Learned estimates of DFT results for materials that may not exist (not simulated directly).

Q: What does ML-r²SCAN give for TaNb4W3 (Pmna, No. 53)?
A: The plasma frequency is 7.21 eV.

Q: What does ML-r²SCAN give for CaLa35Sb9As9P18 (Cmm2, No. 35)?
A: The predicted band gap is 0.00 eV.

Q: What does an ML model of a dielectric-dependent hybrid+SOC give for K0.5Ag0.5NbO3/SrSnO3 on K0.5Ag0.5Nb0.75Sb0.25O3(001) (remark: this method failed a lab check)?
A: The hole barrier from the first layer into the second is 1.02 eV.

Q: What does ML-r²SCAN give for Li7Ca2La2Hg7 (R-3m, No. 166)?
A: The plasma frequency is 3.30 eV.

Task: estimate the ML-r²SCAN result for BaLaAlSiO6 (F-43m, No. 216).
Answer: hole mass 1.61 m_e

Q: What does ML-r²SCAN give for Na3AlO3 (C2/m, No. 12)?
A: The static dielectric constant is 6.7.

Task: estimate the ML-r²SCAN result for HfCuMg2 (2 0 -1) (C2/m, No. 12).
Answer: work function 3.65 eV

Q: What does ML-r2SCAN+rVV10 give for Co(0001) on TiC(001) (rock salt structure) (remark: this method failed a lab check)?
A: The work of separation is 3.28 J/m².